These notes report only estimates from a machine-learned model of what the named methods would give, not calculations or measurements. Some random noise has been added.

For the Li interstitial immediately neighbouring Nb at an interstitial site in α-Al2O3, the estimated HSE06 neutral-pair binding energy (positive when the pair is more stable than its separate neutral parts) is about 0.3 eV.
The binding energy (neutral pair relative to its separate neutral parts, positive if bound) for a defect pair in hexagonal La2O3 with an extra W atom between lattice sites next to the In_La substitutional defect, according to estimated HSE06, is about 2.1 eV.
Entry for a defect pair in SiC (P63mc) with Cl substituting for C next to the F_i defect: estimated HSE06 binding energy (separated minus paired, all defects neutral) = about 3.4 eV.
Estimated binding energy (energy released when two neutral defects form a neutral pair) for AlAs with interstitial H sitting right next to Ag at an interstitial site (estimated HSE06): about 1.1 eV.
Based on estimated HSE06, the association energy (energy released on pairing, with all species neutral) for an interstitial Na atom and Ni at an interstitial site side by side in rutile GeO2 is estimated at about 0.9 eV.
According to estimated HSE06, the defect-defect binding energy for a single Hf vacancy paired with the Cd_Hf substitutional defect at nearest-neighbour distance in hafnon, HfSiO4 (remark: all defects neutral) equals about -0.21 eV.
For the complex binding energy (sum of the two neutral formation energies minus that of the neutral pair) for an interstitial Cr atom taken up by a single O vacancy in θ-Al2O3, the estimated HSE06 value is 3.67 eV.
With exchange and correlation described by estimated HSE06, the defect-pair binding energy for the Mn interstitial immediately neighbouring Au at a site normally held by Ti in anatase TiO2 (remark: all defects neutral) is 3.88 eV.
